At the ML-r2SCAN meta-GGA level, Dy3Pd2Ga9 (P1) shows an ε″ (interband, 1.5 eV) of 35.1.
At the ML-r2SCAN meta-GGA level, Ag4GaIn7 (P-3m1) shows an ε″ (interband, 1.5 eV) of 32.3.
According to ML-r2SCAN meta-GGA, Au4Li2BiSb (I4/mmm) has an ε″ (interband, 1.5 eV) of 32.6.
According to ML-r2SCAN meta-GGA, CrZr12Al3 (P4/mmm) has an ε″ (interband, 1.5 eV) of 32.3.
At the ML-r2SCAN meta-GGA level, Ca2Pt3In (P-3m1) shows an ε″ (interband, 1.5 eV) of 17.9.
According to ML-r2SCAN meta-GGA, Zr3AlO (Cmcm) has an ε″ (interband, 1.5 eV) of 20.5.
According to ML-r2SCAN meta-GGA, Mg3Ni3RuPt9 (C2/m) has an ε″ (interband, 1.5 eV) of 38.0.
At the ML-r2SCAN meta-GGA level, SrMoP3 (Cmcm) shows an ε″ (interband, 1.5 eV) of 11.5.
At the ML-r2SCAN meta-GGA level, Hf6MoIn5 (Cmmm) shows an ε″ (interband, 1.5 eV) of 24.2.
At the ML-r2SCAN meta-GGA level, MoPt4Zn (F-43m) shows an ε″ (interband, 1.5 eV) of 38.4.
At the ML-r2SCAN+rVV10 level, AsScSe2 (R-3m) shows an ε″ (interband, 1.5 eV) of 5.64.
According to ML-r2SCAN meta-GGA, Rh2Mg3 (I4/mmm) has an ε″ (interband, 1.5 eV) of 19.4.
At the ML-r2SCAN+rVV10 level, Ba3Ti5InRh7 (Cm) shows an ε″ (interband, 1.5 eV) of 22.8.
At the ML-r2SCAN meta-GGA level, Zr2AuCo2 (P4/mbm) shows an ε″ (interband, 1.5 eV) of 26.4.
At the ML-r2SCAN meta-GGA level, Ba2Mg2Zn4In (I-4) shows an ε″ (interband, 1.5 eV) of 24.6.
According to ML-r2SCAN meta-GGA, Zn3CuSnPd8 (Pm) has an ε″ (interband, 1.5 eV) of 22.4.
According to ML-r2SCAN meta-GGA, Ni4VGe3 (Cm) has an ε″ (interband, 1.5 eV) of 28.8.
According to ML-r2SCAN meta-GGA, SrSi12Ni9AsPd4 (P2_13) has an ε″ (interband, 1.5 eV) of 23.9.
At the ML-r2SCAN meta-GGA level, CaYIn2 (P4/mmm) shows an ε″ (interband, 1.5 eV) of 22.7.
According to ML-r2SCAN+rVV10, Ba3Sr3Ga3Cu10Ni3 (Immm) has an ε″ (interband, 1.5 eV) of 18.0.
At the ML-r2SCAN meta-GGA level, Zr8Au2Ga (C2/m) shows an ε″ (interband, 1.5 eV) of 32.3.
At the ML-r2SCAN meta-GGA level, La2Pd3GaAl4 (P-4m2) shows an ε″ (interband, 1.5 eV) of 19.7.
At the ML-r2SCAN meta-GGA level, V4In14W7N17 (C2) shows an ε″ (interband, 1.5 eV) of 24.1.
At the ML-r2SCAN meta-GGA level, Mg2IrCu8 (P-3c1) shows an ε″ (interband, 1.5 eV) of 24.9.
At the ML-r2SCAN meta-GGA level, Er5MnBi3 (P6_3/mcm) shows an ε″ (interband, 1.5 eV) of 17.3.
At the ML-r2SCAN meta-GGA level, ZnHf3Ru4 (Pmmm) shows an ε″ (interband, 1.5 eV) of 15.8.
According to ML-r2SCAN meta-GGA, Y2TiAuCu4 (Amm2) has an ε″ (interband, 1.5 eV) of 22.5.
At the ML-r2SCAN meta-GGA level, Ca3LuZr2P6 (C2/m) shows an ε″ (interband, 1.5 eV) of 12.2.
At the ML-r2SCAN meta-GGA level, Ba2Ir2Al3 (C2/m) shows an ε″ (interband, 1.5 eV) of 17.6.
According to ML-r2SCAN meta-GGA, Ta5Mo4Au (P4/mmm) has an ε″ (interband, 1.5 eV) of 31.0.
According to ML-r2SCAN meta-GGA, Ti4Nb2SnSb (Pmn2_1) has an ε″ (interband, 1.5 eV) of 28.8.
At the ML-r2SCAN meta-GGA level, SrCu3Se3 (C2/m) shows an ε″ (interband, 1.5 eV) of 1.56.